Al1 O5 Y2 (No. 18), at T = 300 K
functional: ML-r2SCAN+U
heat capacity weighted anharmonic linewidth percent of frequency: 2.10

F12 Na2 O1 Pu3 (No. 166), at T = 300 K
functional: ML-r2SCAN meta-GGA
heat capacity weighted anharmonic linewidth percent of frequency: 5.10

Cs5Ca10Br2Cl2F21 (Pmc21), at 300 K
functional: ML-r2SCAN meta-GGA
heat capacity weighted anharmonic linewidth percent of frequency: 5.32

Co1 F8 Sr2 (No. 12), at T = 300 K
functional: ML-r2SCAN meta-GGA
heat capacity weighted anharmonic linewidth percent of frequency: 5.14

Pd2 S6 Sn1 (No. 12), at T = 300 K
functional: ML-r2SCAN+rVV10
heat capacity weighted anharmonic linewidth percent of frequency: 0.63

Al1 O7 Sc3 (No. 2), at T = 300 K
functional: ML-r2SCAN meta-GGA
heat capacity weighted anharmonic linewidth percent of frequency: 2.10

Ca3 Fe2 O6 (No. 139), at T = 300 K
functional: ML-r2SCAN+U
heat capacity weighted anharmonic linewidth percent of frequency: 5.44

Bi(N3)3 (P-1), at 300 K
functional: ML-r2SCAN meta-GGA
heat capacity weighted anharmonic linewidth percent of frequency: 7.78

Be1 Ca3 N4 Zr1 (No. 51), at T = 300 K
functional: ML-r2SCAN meta-GGA
heat capacity weighted anharmonic linewidth percent of frequency: 2.00

Bi1 S4 Sc1 Tl2 (No. 10), at T = 300 K
functional: ML-r2SCAN+rVV10
heat capacity weighted anharmonic linewidth percent of frequency: 5.98

Er1 Li1 S4 Si1 (No. 19), at T = 300 K
functional: ML-r2SCAN+rVV10
heat capacity weighted anharmonic linewidth percent of frequency: 2.82

Ag1 La1 S4 Si1 (No. 4), at T = 300 K
functional: ML-r2SCAN+rVV10
heat capacity weighted anharmonic linewidth percent of frequency: 4.87

Mg4 O5 Sr1 (No. 12), at T = 300 K
functional: ML-r2SCAN+U
heat capacity weighted anharmonic linewidth percent of frequency: 3.85

Ba2Zn(PO3)2S2 (Pnnm), at 300 K
functional: ML-r2SCAN+U
heat capacity weighted anharmonic linewidth percent of frequency: 3.39

Lu1 Mo3 O14 Sb3 W1 (No. 60), at T = 300 K
functional: ML-r2SCAN+U
heat capacity weighted anharmonic linewidth percent of frequency: 2.10

B2 In1 O6 Y1 (No. 148), at T = 300 K
functional: ML-r2SCAN meta-GGA
heat capacity weighted anharmonic linewidth percent of frequency: 1.39